Estimates for ideal, clean interfaces

We ran estimated r2SCAN+rVV10 on the LiO (11$\bar{2}$0)/rhombohedral LaAlO$_3$ (11$\bar{2}$0) interface and found that its work of interfacial separation is 2.15 J m-2.
When the HfB$_2$ (10$\bar{1}$1)/Pt (110) interface is calculated with estimated r2SCAN+rVV10, the work of interfacial separation is 4.91 J m-2.
We ran estimated r2SCAN+rVV10 on AgMg(110) on MoSi-ended Mo3Si(001) (A15 structure) (remark: this method has passed no lab check, and failed one on pairs that react) and found that its work of separation (WoS) is 2.51 J m-2.
We ran estimated r2SCAN+rVV10 on the Tb (0001)/Er (0001) interface and found that its work of interfacial separation is 2.41 J m-2.
When the Ti$_6$Ge$_5$ (010)/orthorhombic BiVO$_4$ (010) interface is calculated with estimated r2SCAN+rVV10 (remark: this method failed a lab check: work of separation), the work of interfacial separation is 1.51 J m-2.
When the HoRh (110)/CoAl$_2$O$_4$ (110) interface is calculated with estimated r2SCAN+rVV10 (remark: this method failed a lab check: work of separation), the work of interfacial separation is 2.56 J m-2.
We ran estimated r2SCAN+rVV10 on the Si$_2$N$_2$O (100)/rhombohedral MoS$_2$ (0001) interface and found that its work of interfacial separation is 0.32 J m-2.
When the TaN (10$\bar{1}$1) [P$\bar{6}$2m]/Ag$_2$ZnSnS$_4$ (001) interface is calculated with estimated r2SCAN+rVV10 (remark: this method failed a lab check: work of separation), the work of interfacial separation is 1.22 J m-2.
We ran estimated r2SCAN+rVV10 on the TiRu (110)/SrN$_6$ (001) interface (remark: this method failed a lab check: work of separation) and found that its work of interfacial separation is 1.9 J m-2.
We ran estimated r2SCAN+rVV10 on the Nb (110)/BP (110) interface (remark: this method failed a lab check: work of separation) and found that its work of interfacial separation is 4.33 J m-2.
When the monoclinic HfO$_2$ (111)/BiS$_2$ (10$\bar{1}$) interface is calculated with estimated r2SCAN+rVV10, the work of interfacial separation is 0.98 J m-2.
We ran estimated r2SCAN+rVV10 on P63/mmc Lu(10-11) on Pnma SrGd2O4(001) (remark: this method failed a lab check: work of separation) and found that its work of interfacial separation is 2.21 J m-2.